Machine-learning estimates, not calculations

Q: What does surrogate HSE give for Fe_Cd–I_Te in CdTe?
A: The E_b (Fe_Cd^{0} + I_Te^{+1} -> (Fe_Cd–I_Te)^{+1}, positive = bound) is 0.22 eV.

Task: estimate the ML-predicted HSE result for C on O's site next to Zr on Ti's site in rutile TiO2 (P42/mnm).
Answer: E_b (Fermi level at the host's own trapped hole's level, positive = bound) 0.06 eV

Task: estimate the ML-estimated HSE result for F on Si's site next to interstitial Co in diamond cubic Si (Fd-3m).
Answer: E_b (Fermi level in the middle of the gap, positive = bound) 1.23 eV

Task: estimate the ML-HSE result for Sn_B–Sn_B in cubic BN.
Answer: E_b (Sn_B^{-1} + Sn_B^{-1} -> (Sn_B–Sn_B)^{-2}, positive = bound) 0.63 eV

Q: What does ML-HSE give for Vac_Hf–Na_i in monoclinic HfO2 (P21/c)?
A: The E_b (Vac_Hf^{+1} + Na_i^{+1} -> (Vac_Hf–Na_i)^{+2}, positive = bound) is 1.48 eV.

Task: estimate the surrogate HSE result for B_Sn–C_Sn in α-SnO (P4/nmm).
Answer: E_b (B_Sn^{+1} + C_Sn^{+2} -> (B_Sn–C_Sn)^{+3}, positive = bound) 0.6 eV

Q: What does ML-predicted HSE give for Fe_Al–O_i in sapphire (Al2O3)?
A: The E_b (Fe_Al^{0} + O_i^{0} -> (Fe_Al–O_i)^{0}, positive = bound) is 0.47 eV.

Q: What does ML-estimated HSE give for N_i–Ni_i in sinoite (Si2N2O)?
A: The E_b (Fermi level in the middle of the gap, positive = bound) is 1.47 eV.

Task: estimate the ML-predicted HSE result for As_In–C_P in InP.
Answer: E_b (As_In^{+2} + C_P^{-1} -> (As_In–C_P)^{+1}, positive = bound) 0.93 eV

Task: estimate the surrogate HSE result for N_Ge–H_i in zinc blende Si0.5Ge0.5 (F-43m) (an ordered alloy).
Answer: E_b (neutral defects, positive = bound) 2.28 eV

Task: estimate the ML-estimated HSE result for Mn_Ga–Mn_Ga in β-Ga2O3.
Answer: E_b (Mn_Ga^{0} + Mn_Ga^{+1} -> (Mn_Ga–Mn_Ga)^{+1}, positive = bound) 0.23 eV

Q: What does surrogate HSE give for S_Se–Ti_W in 2H-WSe2 (P63/mmc)?
A: The E_b (neutral defects, positive = bound) is 0.16 eV.

Task: estimate the ML-predicted HSE result for C_Zr–Vac_O in monoclinic ZrO2.
Answer: E_b (C_Zr^{-2} + Vac_O^{0} -> (C_Zr–Vac_O)^{-2}, positive = bound) 1.73 eV

Q: What does ML-predicted HSE give for C_P–Zn_Ga in GaP?
A: The E_b (Fermi level at the valence band maximum, positive = bound) is -0.17 eV.

Task: estimate the ML-predicted HSE result for As_O–K_i in hexagonal La2O3.
Answer: E_b (As_O^{-1} + K_i^{-1} -> (As_O–K_i)^{-2}, positive = bound) 0.41 eV

Task: estimate the ML-estimated HSE result for Ag_C–Te_C in 4H-SiC (P63mc).
Answer: E_b (Ag_C^{+1} + Te_C^{+2} -> (Ag_C–Te_C)^{+3}, positive = bound) -0.07 eV

Q: What does ML-HSE give for Zn_Si–Fe_i in hafnon (HfSiO4)?
A: The E_b (Zn_Si^{-2} + Fe_i^{0} -> (Zn_Si–Fe_i)^{-2}, positive = bound) is 0.43 eV.

Task: estimate the ML-predicted HSE result for K_Y–C_i in cubic Y2O3.
Answer: E_b (K_Y^{-2} + C_i^{0} -> (K_Y–C_i)^{-2}, positive = bound) 0.56 eV

Q: What does ML-HSE give for a complex of Ga-site C and vanadium in an interstitial position in GaN?
A: The E_b (C_Ga^{+1} + vanadium_i^{+3} -> (C_Ga–vanadium_i)^{+4}, positive = bound) is 0.55 eV.

Q: What does ML-predicted HSE give for Li on Ga's site next to Sn on Ga's site in zinc-blende GaAs (F-43m)?
A: The E_b (Li_Ga^{-2} + Sn_Ga^{+1} -> (Li_Ga–Sn_Ga)^{-1}, positive = bound) is 0.6 eV.

Q: What does surrogate HSE give for Be_In–Mn_In in bixbyite In2O3?
A: The E_b (Be_In^{0} + Mn_In^{+1} -> (Be_In–Mn_In)^{+1}, positive = bound) is 0.58 eV.

Q: What does ML-predicted HSE give for In_Ga–Si_Sb in GaSb?
A: The E_b (Fermi level at the valence band maximum, positive = bound) is 0.04 eV.

Q: What does ML-HSE give for Nb_Mg–K_i in MgO?
A: The E_b (Nb_Mg^{0} + K_i^{+1} -> (Nb_Mg–K_i)^{+1}, positive = bound) is 0.22 eV.

Q: What does ML-HSE give for Cl_Ge–Be_i in Ge?
A: The E_b (Cl_Ge^{+1} + Be_i^{+2} -> (Cl_Ge–Be_i)^{+3}, positive = bound) is 1.07 eV.